Neural-network predictions for possibly hypothetical materials.

SrV2O6(001) (Pnma)/ZrMo2O8(001) (C2/c) / ML-r2SCAN+rVV10 (remark: this method failed a lab check) / work of separation 1.03 J/m²
TaSi2(0001) (P6422)/AgIn5Se8(001) (P-42m) / ML-r2SCAN+rVV10 (remark: this method failed a lab check) / work of separation 1.22 J/m²
Ba4Sb2O(001) (I4/mmm)/SrMoO4(001) (I41/a), fit 2 / ML-r2SCAN+rVV10 (remark: this method failed a lab check) / work of separation 0.64 J/m²
P63/mmc Dy(10-11) on P42/mnm NiF2(110) / ML-r2SCAN+rVV10 (remark: this method failed a lab check) / work of separation 3.06 J/m²
C(0001) (P63/mmc)/V6C5(10-12) (P3112) / ML-r2SCAN+rVV10 (remark: this method failed a lab check) / work of separation 0.52 J/m²
CrB(010) (Cmcm)/MoS2(0001) (R3m), fit 2 / ML-r2SCAN+rVV10 (remark: this method failed a lab check) / work of separation 1.83 J/m²
InPS4(100) (I-4)/Sr4P2O(001) (I4/mmm) / ML-r2SCAN+rVV10 (remark: this method failed a lab check) / work of separation 0.64 J/m²
Co2MnGe(100) (Fm-3m)/BiVO4(11-1) (C2/c) / ML-r2SCAN+rVV10 (remark: this method failed a lab check) / work of separation 1.67 J/m²
Nb(110) (Im-3m)/TaB2(0001) (P6/mmm) / ML-r2SCAN+rVV10 (remark: this method failed a lab check) / work of separation 5.89 J/m²
P42/mnm RuO2(110) on F-43m AlP(110) / ML-r2SCAN+rVV10 (remark: this method failed a lab check) / work of separation 2.15 J/m²
Ba2ZnAs2(010) (Ibam)/AlP(100) (F-43m), fit 2 / ML-r2SCAN+rVV10 (remark: this method failed a lab check) / work of separation 1.05 J/m²
ZrOS(110) (P213)/ZnTe(110) (F-43m) / ML-r2SCAN+rVV10 (remark: this method failed a lab check) / work of separation 0.65 J/m²
ZrO2(110) (Fm-3m)/LiAlSi(110) (F-43m) / ML-r2SCAN+rVV10 (remark: this method failed a lab check) / work of separation 1.45 J/m²
MoSi2(001) (I4/mmm)/Tm2O3(110) (Ia-3) / ML-r2SCAN+rVV10 (remark: this method failed a lab check) / work of separation 1.58 J/m²
ThOTe(001) (P4/nmm)/La4O4Se3(100) (Amm2) / ML-r2SCAN+rVV10 (remark: this method failed a lab check) / work of separation 0.42 J/m²
GeO2(10-10) (P3121)/PtS2(0001) (P-3m1) / ML-r2SCAN+rVV10 (remark: this method failed a lab check) / work of separation 0.40 J/m²
HfC(100) (Fm-3m)/VB2(10-11) (P6/mmm) / ML-r2SCAN+rVV10 (remark: this method failed a lab check) / work of separation 2.42 J/m²
ThN(100) (Fm-3m)/PtCoO2(0001) (R-3m) / ML-r2SCAN+rVV10 (remark: this method failed a lab check) / work of separation 5.60 J/m²
YFeO3(001) (Pnma)/BeSe(110) (F-43m) / ML-r2SCAN+rVV10 (remark: this method failed a lab check) / work of separation 1.81 J/m²
MgAl2O4(110) (Fd-3m)/TaAs(100) (Fm-3m) / ML-r2SCAN+rVV10 (remark: this method failed a lab check) / work of separation 1.30 J/m²
SiTe2(01-11) (P-3m1)/ZnO(10-10) (P63mc) / ML-r2SCAN+rVV10 (remark: this method failed a lab check) / work of separation 0.72 J/m²
WS2(0001) (P63/mmc)/HfS3(001) (P21/m) / ML-r2SCAN+rVV10 (remark: this method failed a lab check) / work of separation 0.29 J/m²
Sr(0001) (P63/mmc)/ZnS(0001)B (P63mc) [4H polytype], fit 2 / ML-r2SCAN+rVV10 (remark: this method failed a lab check) / work of separation 1.92 J/m²
Ti2O(0001) (P-3m1)/As2Te3(201) (C2/m) / ML-r2SCAN+rVV10 (remark: this method failed a lab check) / work of separation 3.18 J/m²
Li3NbO4(100) (I-43m)/LaRhO3(110) (Pnma) / ML-r2SCAN+rVV10 (remark: this method failed a lab check) / work of separation 1.36 J/m²
Dy(0001) (P63/mmc)/GeO2(110) (P42/mnm), fit 2 / ML-r2SCAN+rVV10 (remark: this method failed a lab check) / work of separation 4.04 J/m²
I4/mcm Zr2Ni(110) on Fm-3m Cu(110), fit 4 / ML-r2SCAN+rVV10 (remark: this method failed a lab check) / work of separation 3.89 J/m²
KMgH3(110) (Pm-3m)/Cu2ZnGeS4(001) (I-42m) / ML-r2SCAN+rVV10 (remark: this method failed a lab check) / work of separation 0.73 J/m²
R-3 CaPtF6(01-12) on Pn-3m Cu2O(110) / ML-r2SCAN+rVV10 (remark: this method failed a lab check) / work of separation 0.83 J/m²
NdTe(100) (Fm-3m)/MgCl2(0001) (P-3m1) / ML-r2SCAN+rVV10 (remark: this method failed a lab check) / work of separation 0.21 J/m²
SrCl2(111) (Fm-3m)/Si(100) (Fd-3m), fit 3 / ML-r2SCAN+rVV10 (remark: this method failed a lab check) / work of separation 0.42 J/m²
RbLaO2(0001) (R-3m)/AgScO2(0001) (R-3m) / ML-r2SCAN+rVV10 (remark: this method failed a lab check) / work of separation 1.51 J/m²